ML-r2SCAN gives GdAlZr₂O₇ (P2₁/c) (at 300 K) a monoisotopic lattice thermal conductivity of 3.5 W/(m K).
ML-HSE06 gives AlTa₂Te₄ (P2₁/c) a predicted VBM–CBM gap of 0.00 eV.
ML-r2SCAN predicts that V2Fe3Rh4 (C2/m) has a predicted VBM–CBM gap of 0.00 eV.
ML-r²SCAN with HSE06 band edges gives vanadium on the Sr site in ordered Ba₀.₇₅Sr₀.₂₅O (Cmmm) (in the growth that favours it most) (remark: further charges may be stable) a formation energy (EF = Eg/2) of -0.72 eV.
ML-r2SCAN gives NiAu3Si4 (P21/m) an αV/3 at 300 K of 11.6 ×10⁻⁶ K⁻¹.
ML-r²SCAN+rVV10 predicts that the (100) surface of Sc₂CdIn₂Sb₂O₁₀ (Fd3̄m) has an E_surf of 0.79 J/m2.
ML-r²SCAN+rVV10 predicts that Cmc21 K2Se3(010) on P-1 HfPtO4(001) [baddeleyite (001)], fit 2 (remark: this method failed a lab check) has a work of separation per unit area of 1.02 J/m2.
ML-r²SCAN+rVV10 predicts that Pm-3n V3Si(110) on C2/m BiSe2(100) (remark: this method failed a lab check) has a work of separation per unit area of 3.81 J/m2.
ML-r²SCAN+rVV10 gives Sr4PoS3 (C2/m) a bulk modulus B of 45.8 GPa.
ML-r²SCAN+rVV10 predicts that the (120) surface of Rb₂CuCl₃ (Pnma) (from the bulk band edges) has a valence band maximum below the vacuum level of 3.91 eV.
ML-HSE06 + SOC gives In0.75Ga0.25As0.5P0.5/InAs0.3125P0.6875 on InP(001) (remark: this method failed a lab check) a conduction band lineup (InAs₀.₃₁₂₅P₀.₆₈₇₅ measured from In₀.₇₅Ga₀.₂₅As₀.₅P₀.₅) of 0.03 eV.
ML-r²SCAN with HSE06 band edges predicts that NiSb on InAlP2(001) (remark: this method failed a lab check) has an n-type Schottky barrier of 1.19 eV.